1. Ba2O4Th (Pbam, orthorhombic), O monovacancy (V_{O}), in the growth that favours it most: ML-r2SCAN with HSE06 band edges (remark: further charges may be stable) formation energy with Fermi level in mid gap -1.13 eV
2. orthorhombic La4O4Se3(100) with a delafossite PtCoO2(01-12) overlayer: ML-r2SCAN+rVV10 (remark: this method failed a lab check) work of separation 1.12 J/m²
3. As2BeNa4 (R-3m, rhombohedral): ML-DFT-r2SCAN hole mass 1.51 m_e
4. LiO2V (R-3m, rhombohedral): ML-r2SCAN+U hole mass 3.6 m_e
5. Ca7Al11Zn3In6 (R3): ML-DFT-r2SCAN plasma frequency 3.13 eV
6. Ca4O5Ti (I-4, tetragonal): ML-DFT-HSE06 electronic permittivity 4.10
7. LaRu2Ta (P4/mmm, tetragonal): ML-DFT-r2SCAN shear modulus 53 GPa
8. amorphous SiO2/HfO2 with a mixed-oxide dipole layer (50% Be, 50% Mg, 10.9×10¹⁴ cations/cm²): ML-DFT-r2SCAN (remark: a learned potential made the glass; this method failed a lab check; the HfO2 is largely crystalline) threshold shift -0.148 V
9. ordered Hf0.2Ti0.8C(110) (I4/mmm, tetragonal): ML-DFT-PBEsol work function 4.54 eV
10. La2AcWO6Cl3 (P21/m): ML-r2SCAN+rVV10 hole mass 2.74 m_e
11. CrGe2O6Sr (C2/c, monoclinic): ML-r2SCAN+U bulk modulus 103 GPa
12. C6H18Cl4CoN2 (P-1, triclinic): ML-r2SCAN+rVV10 formation energy -0.40 eV/atom
13. RbPH3O4F (I-4): ML-DFT-r2SCAN bulk modulus 22.0 GPa
14. alumotantite (aluminum tantalate), Mn on the Al site (Mn_{Al}): ML-r2SCAN with HSE06 band edges (remark: further charges may be stable) transition level above valence band (+1/0) 2.37 eV
15. Ga2MoRh3(111) (P4/mmm, tetragonal): ML-DFT-r2SCAN surface energy 2.14 J/m2
16. Bi2Hf3Mo3O18W (I-4m2, tetragonal): ML-r2SCAN+U formation energy -2.50 eV/atom
17. Pnma Ni3B(011) on R-3m Ba3V2O8(0001): ML-r2SCAN+rVV10 with HSE06 band edges (remark: this method failed a lab check) electron barrier 1.39 eV
18. Be2F8Hf (P4/nnc, tetragonal): ML-DFT-r2SCAN hole mass 8.5 m_e
19. amorphous SiO2/HfO2 with a mixed-oxide dipole layer (50% Sn, 50% Nb, 10.9×10¹⁴ cations/cm²): ML-DFT-r2SCAN (remark: a learned potential made the glass; this method failed a lab check; the HfO2 is largely crystalline) threshold shift -0.166 V
20. Hf2O5Sr(100) (Pnma, orthorhombic): ML-DFT-r2SCAN ionization energy 5.05 eV
21. Nb3O10Ti2 (Pna2_1, orthorhombic), neutral O monovacancy (V_{O}), O-rich: ML-DFT-r2SCAN formation energy 5.71 eV
22. Li8Ga2NiO10 (C2/m), (001) surface, from the bulk band edges: ML-DFT-HSE06 ionization energy 5.79 eV
23. Zn3Au2O6 (Cccm): ML-DFT-HSE06 electronic permittivity 4.53
24. amorphous Fe61B30Ni9: ML-DFT-r2SCAN (remark: a learned potential made the glass) density 7.27 g/cm³